ML estimates for real and hypothetical materials.

Compound  Space group  Case  Functional  Remark  Result
In3GaTe6  Cmc21  -  ML-r²SCAN+rVV10 shifted to the HSE06 gap  -  theoretical maximum power conversion efficiency of a 0.5 μm thick solar cell from direct absorption 26.0 %
Mn2SiO4  Pnma  -  ML-r²SCAN+U  -  maximum phonon frequency 1006 cm^-1
Ag2HgSiSe4  I-42m  -  ML-r2SCAN meta-GGA  -  highest transverse thin-film piezoelectric coefficient e31,f 0.51 C/m2
InAs/In0.6875Al0.3125As on AlAs0.5625Sb0.4375(110)  -  -  ML-HSE06 + spin-orbit coupling  -  estimated band gap of In0.6875Al0.3125As 1.03 eV
Zn2Ga4Sb4SeS  P-4  at 300 K  ML-r2SCAN meta-GGA  -  heat-carrier mean free path (median) 140 nm
amorphous Si88Ni12 oxynitride with 11% N  -  -  ML-r²SCAN+rVV10  a learned potential made the glass  average cation coordination 4.02
Na3As  P63cm  -  ML-r²SCAN+rVV10  -  phonon free energy Fph(200 K) -3.0 meV per atom
NbIn2Ni12Sn2Ge  R-3m  -  ML-r2SCAN meta-GGA  -  DOS at EF 0.565 per eV per atom